# Predictions of a model fitted to DFT (not first-principles results)

Crystal & Space group & Functional & α (VB spin splitting) [eV Å] \\
\hline
C$_{11}$H$_{5}$AuCl$_{2}$Br$_{5}$N & P$\bar{1}$, triclinic & ML-r²SCAN + SOC & 0.0000 \\
C$_{14}$H$_{32}$Sb$_{6}$ & P$\bar{1}$, triclinic & ML-r²SCAN + SOC & 0.0000 \\
KAgZrCl6 & P-31c & ML-r²SCAN + SOC & 0.0000 \\
AuHoS2 & P2/c & ML-r²SCAN + SOC & 0.0000 \\
HfZrSnO6 & P42nm & ML-r²SCAN + SOC & 0.0786 \\
RaZn$_{2}$O$_{3}$ & Immm, orthorhombic & ML-r²SCAN + SOC & 0.0000 \\
C$_{26}$H$_{26}$Te$_{2}$ & P$\bar{1}$, triclinic & ML-r²SCAN + SOC & 0.0000 \\
aluminum antimonide (AlSb) & Pnnm, orthorhombic & ML-r²SCAN + SOC & 0.0000 \\
Ga4GeS4 & Cc & ML-r²SCAN + SOC & 0.1282 \\
CsAuP$_{2}$Te$_{7}$ & C2/c, monoclinic & ML-r²SCAN + SOC & 0.0000 \\
TiO(NO3)2 & C2/c & ML-r²SCAN + SOC & 0.0000 \\
CdS$_{4}$Br & P$\bar{1}$, triclinic & ML-r²SCAN + SOC & 0.0000 \\
PaTa$_{2}$CoSn$_{3}$Ir$_{2}$ & Pm, monoclinic & ML-r²SCAN + SOC & 0.1925 \\
C$_{2}$F$_{10}$Cl$_{2}$N$_{2}$Pt & P$\bar{1}$, triclinic & ML-r²SCAN + SOC & 0.0000 \\
RbGaMo$_{2}$O$_{8}$ & R3m, rhombohedral & ML-r²SCAN + SOC & 0.0652 \\
NaHg$_{2}$PaCl$_{6}$ & P$\bar{3}$m1, trigonal & ML-r²SCAN + SOC & 0.0000 \\
NaCuPaSe$_{3}$ & Cmcm, orthorhombic & ML-r²SCAN + SOC & 0.0000 \\
Ca2Li2S6U & C2/m & ML-r²SCAN + SOC & 0.0000 \\
C$_{14}$H$_{18}$BrClO$_{3}$ & P$\bar{1}$, triclinic & ML-r²SCAN + SOC & 0.0000 \\
Sn(OH)Br & P3$_{1}$, trigonal & ML-r²SCAN + SOC & 0.2232 \\
Cd$_{4}$AlPTe$_{4}$ & P1, triclinic & ML-r²SCAN + SOC & 0.1916 \\
Cs$_{2}$RbKF$_{4}$ & P1, triclinic & ML-r²SCAN + SOC & 0.0905 \\
Ga2Se5 & C2/m & ML-r²SCAN + SOC & 0.0000 \\
BaCa$_{2}$Y$_{4}$S$_{16}$ & C2, monoclinic & ML-r²SCAN + SOC & 0.0577 \\
LiInTe & Cmcm, orthorhombic & ML-r²SCAN + SOC & 0.0000 \\
K$_{2}$TlSbBr$_{6}$ & R$\bar{3}$, rhombohedral & ML-r²SCAN + SOC & 0.0000 \\
NaH & P-421m & ML-r²SCAN + SOC & 0.0307 \\
Fr$_{3}$KSn$_{4}$F$_{20}$ & P1, triclinic & ML-r²SCAN + SOC & 0.0768 \\
Na$_{2}$CdOF$_{2}$ & P4/nmm, tetragonal & ML-r²SCAN + SOC & 0.0000 \\
Cs$_{6}$Al$_{3}$InH$_{18}$ & P6$_{3}$/mmc, hexagonal & ML-r²SCAN + SOC & 0.0000 \\
RaBO$_{2}$(OH) & P2$_{1}$/c, monoclinic & ML-r²SCAN + SOC & 0.0000 \\
PuC10O2N2H10Cl4 & P-1 & ML-r²SCAN + SOC & 0.0000 \\